crystal, symmetry, case, theory, adsorption energy of hydrogen from HSE06 with the D4 dispersion correction [eV]
Fe2HfSn2C2, P-3m1, (0001) surface, an ML model of the study of adsorption in HSE06+D4 (starting from r²SCAN's structures), -0.02